Estimates for ideal, clean interfaces

Q: What does estimated r2SCAN+rVV10 give for hexagonal La(0001) grown on C15 ScNi2(111)?
A: The separation work is 3.2 J/m2.

Q: What does estimated r2SCAN+rVV10 give for hexagonal Ti(0001) grown on orthorhombic ZrSi(010)?
A: The separation work is 4.3 J/m2.